Surrogate-model predictions

a Ni3N (11-21)/TiSi2 (010) (Cmcm) stack was studied in ML-estimated r2SCAN+rVV10, where its work of interfacial separation equals 4.17 J/m².
a Hf3Si2 (110)/Pt3Si (11-1) stack was studied in ML-estimated r2SCAN+rVV10, where its work of interfacial separation equals 5.23 J/m².
Within ML-estimated r2SCAN+rVV10, a MgAg (110)/SnS2 (0001) stack (remark: this method failed a lab check: work of separation) is found to have a work of interfacial separation of 1.22 J/m².
Within ML-estimated r2SCAN+rVV10, P42/mnm TaO2(110) on P212121 BaSiO3(001) (remark: this method failed a lab check: work of separation) is found to have a work of interfacial separation of 0.95 J/m².
Within ML-estimated r2SCAN+rVV10, a LaMg3 (100)/GeSe (001) stack (remark: this method failed a lab check: work of separation) is found to have a work of interfacial separation of 1.7 J/m².
Within ML-estimated r2SCAN+rVV10, P-62m TaN(10-10) on Pmn21 Cu2CdSiS4(110) (remark: this method failed a lab check: work of separation) is found to have a work of interfacial separation of 1.91 J/m².
Within ML-estimated r2SCAN+rVV10, an AlInAs2 (001) [zincblende (100)]/CsBr (110) stack is found to have a work of interfacial separation of 0.37 J/m².
Within ML-estimated r2SCAN+rVV10, a HfRu (100)/RuO2 (110) stack is found to have a work of interfacial separation of 6.21 J/m².
a monoclinic HfZrO4 (001) [ferroelectric hafnia (100)]/HoN (100) stack was studied in ML-estimated r2SCAN+rVV10, where its work of interfacial separation equals 1.68 J/m².
Within ML-estimated r2SCAN+rVV10, a Pd (111)/Ag2ZnSnS4 (001) stack (remark: this method failed a lab check: work of separation) is found to have a work of interfacial separation of 1.4 J/m².
Within ML-estimated r2SCAN+rVV10, a PtGe (001)/MnPt (110) stack is found to have a work of interfacial separation of 2.79 J/m².
a B6As (10-11)/SrZnF4 (112) stack was studied in ML-estimated r2SCAN+rVV10, where its work of interfacial separation equals 2.21 J/m².
the Tl (0001)/NaCl (110) interface was studied in ML-estimated r2SCAN+rVV10 (remark: this method failed a lab check: a work of adhesion's change between two substrates), where its work of separation (WoS) equals 0.35 J/m².
Within ML-estimated r2SCAN+rVV10, a LiPb (10-11)/TbHg (110) stack is found to have a work of interfacial separation of 1.53 J/m².
Within ML-estimated r2SCAN+rVV10, P4/mmm CuAu(001) on I-42d CuGaTe2(110) (remark: this method failed a lab check: work of separation) is found to have a work of interfacial separation of 1.66 J/m².
Within ML-estimated r2SCAN+rVV10, R-3m Ti8C5(0001) on P63/mmc Pt2B(0001) is found to have a work of interfacial separation of 6.25 J/m².